| compound | symmetry | case | method | remark | result |
|---|---|---|---|---|---|
| Ba4Ta2O9 | P-3c1 | - | ML-G0W0 with spin-orbit coupling | - | estimated band gap 5.84 eV |
| film of Mg (0001) on litharge-type PbO (001) | - | - | ML-r2SCAN+rVV10 with HSE06 band edges | - | electron barrier 0.79 eV |
| KBaMg3As3 | P4/nmm | - | ML-r2SCAN+rVV10 | - | electron effective mass 0.38 electron masses |
| largely disordered Be3Ba on amorphous HfO2 | - | - | ML-DFT-r2SCAN | a learned potential made the glass | unrelaxed work of separation 2.68 J/m² |
| Ir | P6_3/mmc | dilute limit of Sb doping | ML-DFT-r2SCAN | - | heat of solution from its element 1.34 eV |
| La2AgGaSe5 | Cmc2_1 | - | ML-r2SCAN+rVV10 | - | electron effective mass 0.39 electron masses |
| W3CrB2 | Fmm2 | - | ML-DFT-r2SCAN | - | shear modulus 201 GPa |
| ZnHgTeSe | Cc | (010) surface | ML-DFT-r2SCAN | - | ionization energy 5.51 eV |
| R-3m LiCoO2(0001) on R-3m Sr2NI(0001) | - | - | ML-r2SCAN+rVV10 with HSE06 band edges | - | valence offset (film less substrate) 0.42 eV |
| amorphous Fe62P26Ta12 | - | - | ML-DFT-r2SCAN | a learned potential made the glass | formation energy -0.20 eV/atom |
| KErC2O4F2 | Cmcm | - | ML-DFT-r2SCAN | - | electron effective mass 3.5 electron masses |
| P | R-3m | dilute Y solute | ML-r2SCAN+rVV10 | - | heat of solution from its element -1.09 eV |
| CuZnAs | F-43m | - | ML-DFT-PBEsol | - | shear modulus 22.1 GPa |
| Cs2LiSc3F12 | R-3m | - | ML-DFT-r2SCAN | - | electronic permittivity 2.23 |
| a-Al0.81Si0.11Ca0.08Ox | - | - | ML-DFT-r2SCAN | a learned potential made the glass | static dielectric constant 8.3 |
| junction between Ga0.875In0.125Sb and In0.875Ga0.125As0.3125P0.6875 grown on GaAs(110) | - | - | ML-HSE06 + SOC | this method failed a lab check | electron barrier from the first layer into the second -0.03 eV |